These calculated values have been blurred a little, so none is exact.

Density functional theory with approximate r2SCAN meta-GGA puts the donor level (0/+) above Ev for interstitial C in diamond cubic Si (Fd-3m) at about -0.16 eV.
The approximate PBE0 result for the transition level (-/+) above Ev of the complex formed by Ge-site Al and the O vacancy in tetragonal germanium dioxide is about 3.59 eV.
The value we adopt for the approximate HSE06 hybrid DFT donor level (0/+) above Ev of the complex formed by Ga-site Sc and a native N interstitial in wurtzite gallium nitride is about 1.4 eV.
Question: For the complex formed by Al-site Ge and the H interstitial in α-alumina (R-3c), what is the double acceptor level (2-/-) above Ev in approximate HSE06 hybrid DFT? Answer: about 6.1 eV.
The approximate HSE06 hybrid DFT value of the transition level (0/2+) above Ev for the complex formed by N-site S and the H interstitial in zinc-blende boron nitride (remark: S_N–H_i(+2) is lower with its parts further apart) is about 2.59 eV.
In the case of the complex formed by Hf-site W and the H interstitial in monoclinic hafnium oxide (P2_1/c), the donor level (0/+) above Ev from approximate r2SCAN meta-GGA is 2.45 eV.
If you need the acceptor ionization energy (-/0) for Y-site Zn in C-type yttrium oxide, approximate HSE06 hybrid DFT gives 1.5 eV.
At the approximate HSE06 hybrid DFT level, the double donor level (+/2+) above Ev for the complex formed by In-site Mo and In-site Zn in bixbyite indium oxide (Ia-3) is about 2.12 eV.
The short answer is that the approximate HSE06 hybrid DFT donor level (0/+) above Ev for the complex formed by C-site B and C-site N in 4H-silicon carbide (P6_3mc) is 0.2 eV.
We consider the complex formed by O-site C and O-site C in ordered Hf0.5Zr0.5O2 (Pc, long-range-ordered alloy) (remark: a level of C_O–C_O may be missing), for which the approximate HSE06 hybrid DFT transition level (2-/0) above Ev is 4.68 eV.
In this work, the donor level (0/+) above Ev for the complex formed by La-site Sr and La-site Zr in hexagonal lanthanum oxide (P-3m1) (remark: the host may rearrange around Sr_La–Zr_La(+1)) at the approximate PBE0 level is 0.92 eV.
